Estimates, from a fitted model

Columns: ML-estimated thermal conductivity [W/(m K)]; ML-estimated melting temperature [K]; ML-estimated Debye temperature [K]; ML-estimated volume per atom [Å³]; ML-estimated rigidity modulus [GPa]
Nd2Ge2O7 [P4_1, No. 76], 1.9 1700 432 13.19 56
TcK4Te2O8, 1.1 980 244 17.94 15.8
Zn2In2O5 [Ima2, No. 46], 10 1900 395 12.57 51
Ti3La2F18, 1.8 870 320 14.64 24.0
CdCaK2As2, 1.2 1200 242 28.2 20.4
Cs3SiTe3, 0.53 930 114 44.1 6.8
Hf6Fe0.75Ni0.25Bi2, 9 1900 234 21.3 59
CdNiSn [F-43m], 67 1000 258 18.69 36.9